Task: estimate the ML-r²SCAN+rVV10 result for bilayer CrP2S7 (remark: this method failed a lab check).
Answer: ideal work of separation 0.222 J/m^2

Task: estimate the ML-r2SCAN meta-GGA result for Cs₆Pb₂O₅ [#2].
Answer: hole effective mass 6.9 mₑ

Task: estimate the ML-r²SCAN with hybrid band edges result for amorphous Tb2O3 on 4H-SiC (remark: a learned potential made the glass; this method failed a lab check; 4f levels left out).
Answer: conduction band lineup (Tb₂O₃ measured from 4H-SiC) -0.34 eV

Task: estimate the ML-r²SCAN+rVV10 with HSE06 band edges result for Xe (100) (Fm-3m)/SrMg₂As₂ (10-11) (P-3m1).
Answer: valence band lineup (Xe measured from SrMg₂As₂) -4.63 eV

Q: What does ML-HSE06 hybrid DFT give for amorphous Ta53Sb42La5 oxide (remark: a learned potential made the glass)?
A: The estimated gap with tail states is 4.31 eV.

Task: estimate the ML-HSE06 + spin-orbit coupling result for the Hg₀.₆₈₇₅Cd₀.₀₆₂₅Mg₀.₂₅S₀.₆₈₇₅Te₀.₃₁₂₅/In₀.₈₇₅Al₀.₁₂₅As interface, coherently strained to (001)-oriented ZnTe (remark: this method failed a lab check).
Answer: valence band lineup (Hg₀.₆₈₇₅Cd₀.₀₆₂₅Mg₀.₂₅S₀.₆₈₇₅Te₀.₃₁₂₅ measured from In₀.₈₇₅Al₀.₁₂₅As) -0.31 eV

Task: estimate the ML-r²SCAN on a learned potential's paths result for Au vacancy migration in LaAu₂ [#191] (path: the easiest).
Answer: E_m 0.60 eV

Q: What does ML-RPBE give for the (111) facet of NiGeGa [#216]?
A: The ΔE_CO* (RPBE) is -0.81 eV.

Q: What does ML-HSE06 hybrid DFT give for Si2B2O7 [C2/m]?
A: The estimated band gap E_g is 7.52 eV.

Task: estimate the ML-r2SCAN meta-GGA result for the (110) facet of Sr₂InTiS₅ [#36].
Answer: ionization energy 4.04 eV

Task: estimate the ML-r²SCAN with hybrid band edges result for a-Ga₀.₇Al₀.₃O₁.₅ deposited on GaN (remark: a learned potential made the glass; this method failed a lab check).
Answer: conduction band lineup (Ga₀.₇Al₀.₃O₁.₅ measured from GaN) 0.89 eV

Q: What does ML-r²SCAN+rVV10 give for Ho₂O₂Se (0001) (P-3m1)/NiSi (111) (Pnma) (remark: this method failed a lab check)?
A: The work of separation W_sep is 1.60 J/m^2.